P213 RuSi(110) on F-43m AlAs(110) was studied in ML-r²SCAN+rVV10 (remark: this method failed a lab check), where its work of separation equals 1.9 J/m².

Within ML-r2SCAN meta-GGA, K2Pd6B3 (C2/m) is found to have a bulk modulus of 69 GPa.